Surrogate-model predictions

Compound  Functional  Interface separation energy [J/m2]
ZnSiAs2(100)/cubic ZnS(100) interface  estimated r²SCAN+rVV10  0.63